Source of all values: a machine-learned model estimating the named method's output, not calculations or measurements. Some random noise has been added.

Note on the dopant-decorated vacancy Mg4V in diamond-cubic Ge (Fd-3m) with an interstitial cobalt atom attached: interstitial detachment energy (cost of moving the added interstitial far from the cluster, all species neutral) with surrogate DFT-HSE06 is 1.59 eV.
When substitutional antimony at the boundary between Si (100) and a film of CaAl<sub>2</sub> (remark: an idealized interface) is treated with surrogate DFT-r2SCAN, the segregation energy (minimum dopant energy over interface sites minus its energy within the semiconductor) is about -1.4 eV.
For Cu (111) deposited over sulfur at 1/3 monolayer coverage on B-terminated aluminium diboride-type MgB<sub>2</sub> (10-14) (remark: this method has passed no lab check, and failed one on pairs that react), we find the surrogate r²SCAN+rVV10 film-substrate work of separation (including relaxation, with the impurity remaining on the surface where it is more stable) to be 1.8 J m-2.
The surrogate r²SCAN+rVV10 number for the relaxed film-substrate work of separation of Pt<sub>3</sub>Sn (111)/rhombohedral trifluoride-type AlF<sub>3</sub> (01-12) with 2.1e14 carbon atoms per square centimetre between film and substrate (remark: this method failed a lab check: a work of adhesion's change between two substrates) is about 0.4 J m-2.
For Re on Si's site next to interstitial Ag in diamond cubic Si (Fd-3m), surrogate DFT-HSE06 gives the binding energy (positive if they attract) (between neutral defects) as 2.8 eV.
